Estimated by a model fitted to DFT

Crystal  Theory  Remark  Ideal work of separation [J m⁻²]
bcc Ta(110) grown on α-Ge₃N₄(10-10)  surrogate r²SCAN+rVV10  this method failed a lab check: work of separation  4.31
tetragonal Mo₅Si₃(100) grown on tetragonal TaP(001)  surrogate r²SCAN+rVV10  -  5.02
Pd(001) on YB-ended YB2(11−21) (aluminium diboride structure)  surrogate r²SCAN+rVV10  this method has passed no lab check, and failed one on pairs that react  4.01
orthorhombic TiGe₂(111) grown on monoclinic Ni₃Sn₄(100)  surrogate r²SCAN+rVV10  -  2.45
C15 YRh₂(100) grown on M-LiTa₃O₈(110)  surrogate r²SCAN+rVV10  this method failed a lab check: work of separation  1.37
body-centered tetragonal In(001) grown on trigonal SiO₂(01-11)  surrogate r²SCAN+rVV10  this method failed a lab check: work of separation  0.96
Pm-3m YAg(110) on Pm-3m TbZn(111)  surrogate r²SCAN+rVV10  -  2.23
tetragonal InGaP₂(100) [zincblende (110)] grown on stannite Ag₂ZnSnS₄(001)  surrogate r²SCAN+rVV10  -  0.59
P6/mmm TiB2(10-11) on P42/mnm MnF2(100)  surrogate r²SCAN+rVV10  this method failed a lab check: work of separation  1.26
Pm-3m ScPt(111) on Fm-3m Co2MnSi(110)  surrogate r²SCAN+rVV10  -  3.29
tetragonal Sr₂TiO₄(001) grown on cubic ZnS(110)  surrogate r²SCAN+rVV10  -  0.63
hcp Os(0001) grown on trigonal SiO₂(01-11)  surrogate r²SCAN+rVV10  this method failed a lab check: work of separation  2.05
cubic BaSnO₃(100) grown on rock-salt NaH(100)  surrogate r²SCAN+rVV10  -  1.51
monoclinic NbTe₂(20-1) grown on tetragonal Ta₅Si₃(110)  surrogate r²SCAN+rVV10  -  1.92
hexagonal NbSi₂(10-11) grown on orthorhombic ScSi(001)  surrogate r²SCAN+rVV10  -  2.27
cubic LaRu₂(100) grown on cubic MgS(100)  surrogate r²SCAN+rVV10  this method failed a lab check: work of separation  1.47
Fm-3m Cu(110) on P-4m2 CdZnTe2(112) [zincblende (110)]  surrogate r²SCAN+rVV10  this method failed a lab check: work of separation  1.54
Pu2C3-type Y₂C₃(100) grown on cubic BaNbO₃(100)  surrogate r²SCAN+rVV10  -  2.09
Ta(110) on PdCoO2(01−12) (delafossite structure)  surrogate r²SCAN+rVV10  this method has passed no lab check, and failed one on pairs that react  3.93
C15 LuIr₂(111) grown on trigonal HfTe₂(0001)  surrogate r²SCAN+rVV10  -  1.41
cubic Mo₃Si(111) grown on 1T-PtTe₂(0001)  surrogate r²SCAN+rVV10  -  2.36
P21/c SrBiO3(010) on Pbcn Rh2S3(010)  surrogate r²SCAN+rVV10  -  1.53
tetragonal V₈N(100) grown on antiperovskite Ti₃AlN(100)  surrogate r²SCAN+rVV10  -  4.15
tetragonal Nb₄N₅(100) grown on cubic SrF₂(111)  surrogate r²SCAN+rVV10  this method failed a lab check: work of separation  1.24
hexagonal Mg(0001) grown on cubic ZnSe(100)  surrogate r²SCAN+rVV10  this method failed a lab check: work of separation  0.7
NiAl(110) on top of MgGa₂O₄(001)  surrogate r²SCAN+rVV10  this method failed a lab check: a work of adhesion's change between two substrates  0.82
rutile RuO₂(110) grown on monoclinic ZrS₃(001)  surrogate r²SCAN+rVV10  this method failed a lab check: work of separation  0.31
Al(001) on top of BeO(11−20)  surrogate r²SCAN+rVV10  this method failed a lab check: a work of adhesion's change between two substrates  0.43
cubic ZrO₂(111) grown on trigonal CaCd₂Sb₂(0001)  surrogate r²SCAN+rVV10  -  0.49
C2/m In2Si2O7(010) on P-3m1 BaMg2Bi2(0001)  surrogate r²SCAN+rVV10  -  2.08
monoclinic NbTe₂(20-1) grown on orthorhombic Ir₂Si(001)  surrogate r²SCAN+rVV10  -  1.23
CsCl-type NdCd(110) grown on hexagonal AuSn(0001)  surrogate r²SCAN+rVV10  -  2.47